Approximate values from a learned model for materials that may not exist (not calculations):

Cs4InBr5 [I4], (130) surface by ML-r²SCAN+rVV10 → ionization potential 4.8 eV
HgTi₂S₅ (mercury titanium sulfide) [No. 63], (010)-oriented surface by ML-r²SCAN+rVV10 → ionization potential 6.1 eV
CoRh2O4 [Fd-3m], (111) surface by ML-DFT (r2SCAN) → ionization potential 4.4 eV
NaGdSiO₅ (010) surface [No. 8] by ML-DFT (r2SCAN) → ionization potential 5.0 eV
KGaFeAgO4 [Pm], (011) surface by ML-DFT (r2SCAN) → ionization potential 4.0 eV
Cs₈Ag₄Bi₄Br₂₁Cl₃ (100) surface [No. 14] by ML-DFT (r2SCAN) → ionization potential 5.6 eV
AlPaS₄ (aluminum protactinium sulfide) [No. 141], (001)-oriented surface by ML-r²SCAN+rVV10 → ionization potential 6.5 eV
C₇H₇KO₆S (3-10) surface [No. 2] by ML-DFT (r2SCAN) → ionization potential 5.9 eV
SrMg₅O₆ (strontium magnesium oxide) [No. 12], (001)-oriented surface by ML-DFT (r2SCAN) → ionization potential 3.9 eV
V₂OCl₄ (001) surface [No. 59] by ML-r²SCAN+U → ionization potential 6.8 eV
P2Pt3S8 [Pbam], (110) surface by ML-r²SCAN+rVV10 → ionization potential 5.9 eV
Mn₃B₂Si₃O₁₂ (211) surface [No. 230] by ML-r²SCAN+U → ionization potential 5.6 eV
K₄Mg₃Zn₃Ag₄S₁₄ (112) surface [No. 129] by ML-DFT (r2SCAN) → ionization potential 4.4 eV
Ca₄Zn₂As₂Te₃ (21-30) surface [No. 164] by ML-DFT (r2SCAN) → ionization potential 4.1 eV
K3TlPa2Te6 [C2/m], (31-1) surface by ML-r²SCAN+rVV10 → ionization potential 4.0 eV
ordered SrBr₀.₅Cl₁.₅ (010) surface [No. 7] by ML-r²SCAN+rVV10 → ionization potential 7.2 eV
ScAlO₃ (scandium orthoaluminate) [No. 67], (011)-oriented surface by ML-r²SCAN+U → ionization potential 7.2 eV
Ba₃PtZrSe₂S₄ (001) surface [No. 14] by ML-DFT (r2SCAN) → ionization potential 4.4 eV
Mg2SiSe4 [Pnma], (101) surface by ML-r²SCAN+rVV10 → ionization potential 5.8 eV
Ca(OH)₂ (calcium dihydroxide) [No. 62], (100)-oriented surface by ML-DFT (r2SCAN) → ionization potential 5.4 eV
Li2PdSe3 [Cmc21], (110) surface by ML-r²SCAN+rVV10 → ionization potential 5.4 eV
Cu₄HfO₄ (copper hafnium oxide) [No. 14], (010)-oriented surface by ML-DFT (r2SCAN) → ionization potential 4.9 eV
Cs2Nd2V2MoO12 [C2/c], (11-2) surface by ML-DFT (PBEsol) (remark: 4f levels left out) → ionization potential 6.0 eV
GaGdON (201) surface [No. 64] by ML-DFT (r2SCAN) → ionization potential 3.8 eV